| compound | method | remark | effective gate work function φ$_m$,eff [eV] |
|---|---|---|---|
| film of crystalline Ta$_3$Be on amorphous HfO$_2$, with 7 O/nm² at the interface | ML-r²SCAN | a learned potential made the glass; this method failed a lab check | 3.85 |